Surrogate-model predictions

compound & theory & ideal work of separation [J/m²] \\
\hline
P-6m2 WC(10-11) on P63/mmc Pm(0001) & surrogate r2SCAN+rVV10 & 3.29 \\
hexagonal MoTe$_2$(0001)/CdZnTe$_2$(112) [zincblende (110)] stack & surrogate r2SCAN+rVV10 & 0.23 \\